{"compound": "Nb3IrN", "space_group": "Cmcm", "method": "ML-r²SCAN", "daylight through a 10 nm film [%]": 17}
{"compound": "V2GeAu", "space_group": "P4mm", "method": "ML-r²SCAN", "daylight through a 10 nm film [%]": 17}
{"compound": "Zr40InGa3Sb20", "space_group": "C2/m", "method": "ML-r²SCAN", "daylight through a 10 nm film [%]": 28}
{"compound": "Hf2Ir5Al", "space_group": "Pbam", "method": "ML-r²SCAN", "daylight through a 10 nm film [%]": 19}